Formula, Space group, Case, Functional, Energy to exchange two nearby atoms [eV]
tetragonal CaGeMg, "P4/nmm, no. 129", "Ca and Mg on each other's sites, charge: 0", ML-r2SCAN, 1.83